Surrogate-model predictions for real and hypothetical materials (not first-principles results)

ML-r²SCAN run on tetragonal ordered In₀.₂Al₀.₈N in No. 82, (120) surface plane finished: ionization energy = 5.5 eV
ML-HSE06 run on monoclinic V₂CdCs₂O₇ in No. 14 finished: estimated band gap = 4.9 eV
an ML model of the study of adsorption in HSE06 (starting from r2SCAN's structures) run on orthorhombic In₅Al₂Y₃O₁₅ in No. 62, (121) surface plane finished: adsorption energy of H2O by HSE06 = -1.2 eV
ML-r²SCAN run on orthorhombic MnZr₃B₇ in No. 63 finished: plasma frequency = 2.5 eV
ML-RPBE run on hexagonal GaCuPr in No. 194, (10-12) surface plane finished: adsorption energy of H by RPBE = -0.5 eV
ML-r²SCAN run on tetragonal Au₂PtAl₅ScLa in No. 83 finished: shear modulus = 61 GPa
ML-r²SCAN run on rhombohedral Tl₄Al₃Na₂F₁₅ in No. 146 finished: estimated band gap = 5.4 eV
an ML model of a dielectric-dependent hybrid + SOC run on Ba₀.₅Ca₀.₅Zr₀.₇₅Sn₀.₂₅O₃–yttrium scandate heterointerface, coherently strained to (001)-oriented PrScO₃ (remark: this method failed a lab check) finished: hole barrier from the first layer into the second = -0.8 eV
ML-r2SCAN+rVV10 with HSE06 band edges run on Bi₃Se₄(0001) contact on rhombohedral indium monoselenide (0001) (remark: this method failed a lab check) finished: electron barrier = 0.1 eV
ML-r²SCAN run on cubic Sr₄Si₃PdAu₃ in No. 221 finished: formation energy = -0.7 eV/atom
ML-r²SCAN run on tetragonal TaScO₄ in No. 113, (110) surface plane finished: ionization energy = 7.8 eV
ML-DD-RSH-CAM run on monoclinic Dy₅Si₂BO₁₃ in No. 11, vacant B site (remark: further charges may be stable; 4f levels left out) finished: transition level above valence band (0/-1) = 3.0 eV
ML-r2SCAN+U+rVV10 run on Na2TlGaF6 in R3m finished: mean electron effective mass = 0.9 m_e
an ML model of a learned potential run on melt-quenched amorphous Ge₀.₆₆Y₀.₃₄O₁.₅₉₄N₀.₁₅₈ finished: density = 4.3 g/cm³
ML-r2SCAN+rVV10 run on PdBi₂/monolayer platinum ditelluride junction finished: unrelaxed work of separation = 0.5 J/m²
ML-PBEsol run on hexagonal Sc₄C₂P in No. 187 finished: shear modulus = 69 GPa
ML-RPBE run on hexagonal Pd₆Mn₆Tb in No. 191, (11-20) surface plane finished: adsorption energy of O by RPBE = -1.3 eV
ML-HSE06 run on Nd3U3VPO17 in Pc, In on P's site (remark: further charges may be stable; 4f levels left out) finished: transition level above valence band (0/-1) = 0.8 eV
ML-r²SCAN run on amorphous C77Ti14B9 (remark: a learned potential made the glass) finished: density = 4.4 g/cm³
ML-r²SCAN run on cubic Sc₂BeS₄ in No. 227 finished: hole mass = 0.7 m_e
ML-r²SCAN run on monoclinic Pd₉Zn₆Mn₃Mg₅ in No. 10 finished: formation energy = -0.5 eV/atom
ML-r²SCAN run on Y8Sc4C9 in C2/m finished: shear modulus = 51 GPa
ML-r2SCAN with HSE06 band edges run on monoclinic Cd₈LiNaP₆ in No. 4, Cd antisite on the Na site, defect formation energy minimized over growth conditions (remark: further charges may be stable) finished: formation energy with Fermi level in mid gap = 0.2 eV
an ML model of the study of adsorption in HSE06+D4 (starting from r2SCAN's structures) run on tetragonal Ga₂Ir₆B in No. 87, (110) surface plane finished: adsorption energy of H by HSE06+D4 = -0.8 eV
ML-r2SCAN+rVV10 run on amorphous Ge16Te42S42 (remark: a learned potential made the glass) finished: Young's modulus = 17 GPa
ML-r2SCAN+rVV10 run on cubic FeInAl₁₀Sb₁₂ in No. 216, temperature: 300 finished: mean lattice thermal conductivity with one isotope of each element at 300 K by the Boltzmann equation in r2SCAN = 24 W/(m K)
ML-r²SCAN run on melt-quenched amorphous 43MgO-36TiO₂-21SiO₂ (mol%) (remark: a learned potential made the glass) finished: estimated gap with tail states = 3.2 eV
ML-r²SCAN run on tetragonal AuFe₂P₂O in No. 123, (101) surface plane finished: surface energy = 0.6 J/m2
ML-r2SCAN with HSE06 band edges run on cubic CdO in No. 225, H interstitial defect (remark: further charges may be stable) finished: transition level above valence band (+1/0) = 0.9 eV
ML-r2SCAN+rVV10 with HSE06 band edges run on tetragonal PdBaTe in No. 109, Te-site N, defect formation energy minimized over growth conditions (remark: further charges may be stable) finished: formation energy with Fermi level in mid gap = 3.1 eV
ML-r2SCAN+rVV10 with HSE06 band edges run on chromium(110) contact on yttrium chromite (001) (remark: this method failed a lab check) finished: electron barrier = 1.5 eV
ML-r²SCAN run on Zr5MnCo6Ni7Ru in P3m1 (remark: without LO-TO splitting) finished: highest zone-center phonon frequency = 311 cm-1